Estimates from a network trained on simulations (not simulated directly).

[ML-r2SCAN+rVV10] amorphous 59TeO2–20.5B2O3–20.5PbO (mol%) (remark: a learned potential made the glass): Young's modulus E = 39 GPa
[ML-r2SCAN+rVV10] amorphous C49N24Si10O17 at 3.003 g/cm³ (remark: a learned potential made the glass): Young's modulus E = 345 GPa
[ML-r2SCAN+rVV10] amorphous Ti14Te51S35 (remark: a learned potential made the glass): Young's modulus E = 23 GPa
[ML-r2SCAN] amorphous Fe86Co8P6 (remark: a learned potential made the glass; the modulus is about 15% above a fully relaxed glass's): Young's modulus E = 147 GPa
[ML-r2SCAN+rVV10] amorphous 40Al2O3–13.8La2O3–26.2SiO2–20HfO2 (mol%) (remark: a learned potential made the glass): Young's modulus E = 110 GPa
[ML-r2SCAN+rVV10] amorphous 50HfO2–48SrO–2Ta2O5 (mol%) (remark: a learned potential made the glass): Young's modulus E = 86 GPa
[ML-r2SCAN+rVV10] amorphous W57Al22N21 oxynitride with 50% N (remark: a learned potential made the glass): Young's modulus E = 86 GPa
[ML-r2SCAN+rVV10] amorphous N45Si33H12O10 (2.606 g/cc) (remark: a learned potential made the glass): Young's modulus E = 172 GPa